Estimates, from a fitted model

# ML-estimated bulk modulus [GPa]; ML-estimated melting point [K]; ML-estimated Debye characteristic temperature [K]
Sr2MgSi2S7 is 47.4 1358 320
palladium tetrachloride (PdCl₄) is 15.7 386 170
Pt₀.₂Ir₀.₈ is 335 2373 350
GaGeRh₄Ti₆ is 177 1753 380
MnRhNi₀.₉₆Ca₀.₀₄ is 163 1576 370
Be3Ga2Si6O18 (P6/mcc) is 174 1905 730
SnC₀.₁N₁.₉ is 146 1334 450
MoFeHfC is 222 2212 410
Zr0.6La1.4C3.025 (I-43d) is 111 2206 400
RhPSe (P6̄2m, No. 189) is 164 1668 430
Ti₁.₉₃V₀.₀₇O₃ is 202 2052 660
V₀.₉₅₀₆Nb₀.₀₁₉₄Sb₂ is 86 1269 260
MgSb (Pbca, No. 61) is 42.0 983 250
O₇Sb₂Tm₂ (Fd3̄m, No. 227) is 167 1921 450
VBiSeO is 83 1315 210
CoH2SeO5 is 47.5 776 360
Bi₀.₁₉Sb₁.₈₁Te₃ (R3̄m, No. 166) is 37.3 855 170
Ir₂In₂Sr is 100 1491 200
Ba₂CaZn₂Bi₂O₈ (I4/mmm, No. 139) is 75 1394 300
KC₃ is 26.6 1054 280
Pd₃CeSi is 108 1462 230
Ni₀.₈Ag₀.₂ is 158 1464 370
MnZr₂C is 140 1977 390
B2Zn2S5 is 47.3 1047 330
LiB12 is 185 2029 1300
Au₂CuF₈ is 24.3 605 190
O₉SeSrTe₃ is 38.8 978 250
V₀.₄₉Cr₀.₅₁ is 184 2013 460
BiCoLa₂ is 48.6 1303 170
YO1.4H0.19K0.01 is 135 2345 480
TiKO₂ is 103 1807 510
SnZnTeSe is 37.1 1000 190